# A fitted model's guesses for real and hypothetical materials (not first-principles results)

| Compound | Space group | Case | Functional | Remark | Result |
|---|---|---|---|---|---|
| amorphous Se58Al42 oxide | - | - | ML-HSE06 | a learned potential made the glass | predicted bandgap with tail states 4.62 eV |
| monoclinic Ge3S5 | No. 15 | - | ML-r2SCAN+rVV10 | - | electron band mass 0.99 m₀ |
| monoclinic ordered Cd0.5Zn0.5Te | No. 8 | Li_Zn | ML-HSE06 | further charges may be stable | charge-state transition level (0/-1) referenced to the VBM 0.04 eV |
| monolayer MoSe2 on Ir(111) | - | - | ML-r2SCAN+rVV10 with HSE06 band edges | this method failed a lab check | Schottky barrier Φn 0.90 eV |
| orthorhombic Tl2Ge2S5 | No. 63 | - | ML-r²SCAN | - | electron band mass 0.96 m₀ |
| Y in the Ni matrix (T = 700 K) | - | - | ML-r²SCAN | - | Gibbs free energy of grain boundary segregation -1.68 eV |
| monoclinic Sn3(ScF4)F5 | No. 14 | - | ML-r2SCAN and r2SCAN+rVV10 | - | electronic contribution to the dielectric constant 3.01 |
| AgCdAlF6 | P-31c | - | ML-r²SCAN | - | predicted band gap 2.54 eV |
| NaTaO3/KTaO3 on LSAT(001) | - | - | an ML model of a dielectric-dependent hybrid with spin–orbit coupling | this method failed a lab check | conduction band offset (KTaO3 relative to NaTaO3) -0.51 eV |
| K2PtCl6(111)/NaYS2(0001) interface | - | - | ML-r2SCAN+rVV10 | this method failed a lab check | work of separation (WoS) 0.40 J/m2 |
| BaPdCdGa | P-3m1 | (10-10) surface | ML-r²SCAN | - | surface formation energy 0.79 J/m2 |
| amorphous Si22.7Hf9.5Ca1.7O66.1 | - | - | ML-r²SCAN | a learned potential made the glass | dielectric constant κ (static) 6.79 |
| tetragonal ScHf4C4N | No. 139 | - | ML-HSE06 with spin-orbit coupling | - | predicted band gap 0.00 eV |
| amorphous Ni47La35Zr18 oxide | - | - | ML-r2SCAN+rVV10 | a learned potential made the glass | elastic modulus 95 GPa |
| 1L SnS2 in contact with Sb(0001) | - | - | ML-r2SCAN+rVV10 with HSE06 band edges | this method failed a lab check | Schottky barrier Φn 0.21 eV |
| triclinic PdGaV2Bi2 | No. 2 | - | ML-r2SCAN+rVV10 | - | predicted band gap 0.00 eV |
| W4Co4B3N | Pm | - | ML-r²SCAN | - | ΔHf -0.31 eV per atom |
| Hf5As2Te4 homobilayer | - | - | ML-r2SCAN+rVV10 | this method failed a lab check | reversible work of separation per unit interface area 0.381 J/m2 |
| amorphous Zr20.7La10.2Hf4.2O65 | - | - | ML-r2SCAN+rVV10 | a learned potential made the glass | formation energy per atom -3.72 eV per atom |
| orthorhombic SrSnO3 (strontium tin oxide) | No. 63 | (011) face, from the bulk band edges | ML-HSE06 | - | ionisation energy 7.87 eV |
| triclinic BaCaCd6As3F7 | No. 2 | - | ML-r²SCAN | - | electron band mass 0.236 m₀ |
| orthorhombic Cr6Ga2Fe6Si3As7 | No. 26 | (010) face | ML-r²SCAN | - | workfunction 4.60 eV |
| trigonal RbHgGaF6 | No. 149 | - | ML-r²SCAN | - | electron band mass 0.77 m₀ |
| orthorhombic Ti2Cd3Al | No. 63 | - | ML-r²SCAN | - | intraband plasma frequency 2.59 eV |